Source of all values: a machine-learned model estimating the named method's output, not calculations or measurements. Some random noise has been added.

Our ML-hybrid DFT (HSE06) estimate of the pair binding energy for neutral pair from neutral constituents (positive means attraction) for the As_P–Si_P pair in ZB InP is -0.1 eV.
The ML-hybrid DFT (HSE06) binding energy (positive if they attract) (between neutral defects) for a pair made of a Br-for-O substitution and a Sn-site vacancy in rutile SnO$_2$ is 6.58 eV.
ML-hybrid DFT (HSE06) association energy (energy cost of separating the pair) for neutral pair from neutral constituents for the Crᵢ–Feᵢ complex in zinc-blende ZnSe (F-43m): 2.1 eV.
For the complex binding energy (energy released on pairing) for neutral defects for Cl on O's site next to Hf on La's site in hexagonal La2O3 (P-3m1), the ML-hybrid DFT (HSE06) value is about 1.1 eV.
Using ML-hybrid DFT (HSE06), we find that the binding energy (positive if they attract) (between neutral defects) for Al on Sn's site next to F on O's site in alpha-SnO (P4/nmm) is 1.4 eV.
We report the ML-hybrid DFT (HSE06) Eb for neutral pair from neutral constituents (> 0 is attractive) for the niobium interstitial complexed with phosphorus replacing fluorine in cubic CaF2 as about 6.4 eV.
Question: For a nearest-neighbor W(Mo)–Sc(i) pair in 2H-molybdenum(IV) sulfide (P6_3/mmc, #194), what is the pairing energy (energy released on pairing) for neutral pair from neutral constituents in ML-hybrid DFT (HSE06)? Answer: 0.9 eV.
The ML-hybrid DFT (HSE06) E_bind (neutral defects, positive = bound) for the (Au_Ti + V_O) complex in anatase (O2Ti) is about 4.15 eV.
Entry for a complex of an adsorbed carbon atom and one niobium atom in place of a host W atom at nearest-neighbour separation in ML WSe2: ML-hybrid DFT (HSE06) neutral complex binding energy = about 1.7 eV.
Modelling a pair made of interstitial Pt and interstitial Co (Pt_i–Co_i) in monoclinic ZrO2 with ML-hybrid DFT (HSE06), one finds that the binding energy (positive if they attract) (between neutral defects) is -0.7 eV.
